Estimates, from a fitted model

For each compound: ML-estimated highest phonon frequency [cm-1]; ML-estimated melting point T_m [K]
GaSI: 420, 934
Tm2CoTiS6: 370, 1521
Ir0.9W0.1O1.01: 640, 1592
SrV2CoO7: 940, 1365
SnAs2S6: 410, 734
Te2C7N2Cl5: 1900, 487
PbS3V: 440, 1234
H4PIO4: 3300, 490
YBi(AsO4)2: 870, 1441
Fe5Br13: 280, 617
Na2Se2O3: 700, 721
B2KFe(CN)6: 2400, 780
K3BH6: 2200, 757
Ge3IO4F3: 1000, 751
SI2O8 [P21/c]: 1200, 537
AgYSe2: 200, 1394
Ge0.95Ga0.05As: 280, 849
Rb3NbS4: 450, 1149
Rb2AgAu3F8: 520, 714
CaSbO3: 700, 1642
GdCaO3 [Pnma]: 600, 2118
La2CrSn2PO11: 970, 1890
ScHO: 1300, 1877
Ce0.7Ho0.3O3H3: 3600, 985
Sr0.06Ba0.94Cu3GaS4: 390, 1358
CdCu2PtW2S8: 470, 1153
KBr0.23Cl0.77: 160, 1005
LiIC2O2: 1800, 593
YO3H6: 3300, 648
Ba3Al5Sn3H9: 1500, 890
CoC5S4Br4: 1400, 511
Sr1.85Ca0.15Fe0.97Te0.89O6: 760, 1803